Estimated by a model fitted to DFT

orthorhombic SrBi2Ta2O9(100) with a cubic CoSi2(110) overlayer by estimated r2SCAN+rVV10 (remark: this method failed a lab check: work of separation) → interface separation energy 2 J/m^2
MgCu2-type ZrW2(110) with a cubic CoSi2(110) overlayer by estimated r2SCAN+rVV10 → interface separation energy 5.1 J/m^2
cementite-type Cr3C(010) with an orthorhombic Pd3Te2(010) overlayer by estimated r2SCAN+rVV10 → interface separation energy 3.6 J/m^2
body-centered cubic Ta(100) with a L12 VRh3(100) overlayer by estimated r2SCAN+rVV10 → interface separation energy 5.1 J/m^2